Surrogate-model predictions for possibly hypothetical materials (not simulated directly)

We ran ML-r2SCAN+rVV10 shifted to the HSE06 gap on Ca2SnTe4 in Cmmm and found that its photovoltaic efficiency limit of a 0.5 μm film from direct optical transitions is 11.9 %.
We ran ML-r2SCAN+rVV10 shifted to the HSE06 gap on MgCe2Na2Cs8Br20 in P-1, #2 and found that its photovoltaic efficiency limit of a 0.5 μm film from direct optical transitions is 13.2 %.
When Tl4MnO4 in P-1 is calculated with ML-r2SCAN+U shifted to the HSE06 gap, the photovoltaic efficiency limit of a 0.5 μm film from direct optical transitions is 22.2 %.
When VCaF4 in C2/c, #15 is calculated with ML-r2SCAN+U+rVV10 shifted to the HSE06 gap, the photovoltaic efficiency limit of a 0.5 μm film from direct optical transitions is 0.0 %.
When YScZrO5 in Cmc21 is calculated with ML-r2SCAN shifted to the HSE06 gap, the photovoltaic efficiency limit of a 0.5 μm film from direct optical transitions is 0.1 %.
When CsRbSiSe3 in P-1 is calculated with ML-r2SCAN+rVV10 shifted to the HSE06 gap, the photovoltaic efficiency limit of a 0.5 μm film from direct optical transitions is 1.1 %.
When Al7Mg3Ge4O22 in Amm2, #38 is calculated with ML-r2SCAN shifted to the HSE06 gap, the photovoltaic efficiency limit of a 0.5 μm film from direct optical transitions is 1.5 %.
We ran ML-r2SCAN shifted to the HSE06 gap on U2BiK3O9 in P-3m1, #164 and found that its photovoltaic efficiency limit of a 0.5 μm film from direct optical transitions is 1.4 %.
We ran ML-r2SCAN+U shifted to the HSE06 gap on USb2O6 in C2/m and found that its photovoltaic efficiency limit of a 0.5 μm film from direct optical transitions is 3.7 %.
We ran ML-r2SCAN shifted to the HSE06 gap on RbBa(NH2)3 in C2/c and found that its photovoltaic efficiency limit of a 0.5 μm film from direct optical transitions is 1.1 %.
We ran ML-r2SCAN+rVV10 shifted to the HSE06 gap on MnLiCsSe2 in I-4m2, #119 and found that its photovoltaic efficiency limit of a 0.5 μm film from direct optical transitions is 1.1 %.
When SnH5B5O in Fdd2, #43 is calculated with ML-r2SCAN+rVV10 shifted to the HSE06 gap, the photovoltaic efficiency limit of a 0.5 μm film from direct optical transitions is 0.4 %.
When C10H9Cl4Sb3Pt in P-1 is calculated with ML-r2SCAN+rVV10 shifted to the HSE06 gap, the photovoltaic efficiency limit of a 0.5 μm film from direct optical transitions is 5.1 %.
When K3SeO7 in Cmcm, #63 is calculated with ML-r2SCAN shifted to the HSE06 gap, the photovoltaic efficiency limit of a 0.5 μm film from direct optical transitions is 10.2 %.
We ran ML-r2SCAN shifted to the HSE06 gap on MgCd2S3 in Imm2, #44 and found that its photovoltaic efficiency limit of a 0.5 μm film from direct optical transitions is 8.0 %.
We ran ML-r2SCAN+rVV10 shifted to the HSE06 gap on Ba2Mg2BiAsO in I4mm and found that its photovoltaic efficiency limit of a 0.5 μm film from direct optical transitions is 22.8 %.